Estimated by a model fitted to DFT

| Crystal | Method | Remark | Interfacial work of separation [J/m2] |
|---|---|---|---|
| GeS (001)/ZrS3 (001) | estimated r2SCAN+rVV10 | - | 0.2 |
| monoclinic BiVO4 (110)/Se (10-10) | estimated r2SCAN+rVV10 | - | 0.3 |
| Mo (110)/CaI2 (0001) | estimated r2SCAN+rVV10 | this method failed a lab check: work of separation | 0.3 |
| Sr (0001)/MgI2 (0001) | estimated r2SCAN+rVV10 | this method failed a lab check: work of separation | 0.3 |
| tetragonal ZrO2 (100)/Nb2O5 (111) | estimated r2SCAN+rVV10 | - | 1.7 |
| CaCd2P2 (0001)/tetragonal ZrO2 (101) | estimated r2SCAN+rVV10 | - | 0.7 |
| Pm-3m ScRh3(100) on R-3m LiCoO2(10-14) | estimated r2SCAN+rVV10 | this method failed a lab check: work of separation | 3.2 |
| ZrTe (11-20)/GaP (111)B | estimated r2SCAN+rVV10 | this method failed a lab check: work of separation | 1.8 |
| I4mm BaSrTi2O6(110) [perovskite (100)] on Pnma CaSnO3(010) | estimated r2SCAN+rVV10 | - | 3 |
| Ta (110)/cubic ZnS (110) | estimated r2SCAN+rVV10 | this method failed a lab check: work of separation | 2.6 |
| TaSi2 (10-11)/Sr2Si (100) | estimated r2SCAN+rVV10 | this method failed a lab check: work of separation | 1.6 |
| P63/mmc WB2(0001) on P-421c Pd4S(001) | estimated r2SCAN+rVV10 | - | 5 |
| AlP (111)A/KNbO3 (100) | estimated r2SCAN+rVV10 | - | 0.6 |
| tetragonal PbTiO3 (100)/Sb2Te3 (0001) | estimated r2SCAN+rVV10 | - | 0.4 |
| Si-terminated Mo5Si3 (110) (W5Si3 structure) covered by K (110) | estimated r2SCAN+rVV10 | this method has passed no lab check, and failed one on pairs that react | 1.1 |
| YPt2 (100)/ScRh3 (100) | estimated r2SCAN+rVV10 | - | 3.9 |
| SrNb4O6 (001)/AuSn4 (010) | estimated r2SCAN+rVV10 | - | 1 |
| LaNi2 (100)/LiPb (11-20) | estimated r2SCAN+rVV10 | - | 1.6 |
| Zr (10-10)/Nb2C (201) | estimated r2SCAN+rVV10 | - | 4.7 |
| Pt6Si5 (001)/NbPd3 (101) | estimated r2SCAN+rVV10 | - | 4.3 |
| Fm-3m Al(100) on Pm-3m Rb3AuO(100) | estimated r2SCAN+rVV10 | this method failed a lab check: work of separation | 0.9 |
| P4/mcc NbTe4(111) on Fddd RuGa2(010) | estimated r2SCAN+rVV10 | this method failed a lab check: work of separation | 1.7 |
| TiB (101)/AcCl3 (10-10) | estimated r2SCAN+rVV10 | this method failed a lab check: work of separation | 1 |
| SrGa4 (103)/LaMg (100) | estimated r2SCAN+rVV10 | - | 1.9 |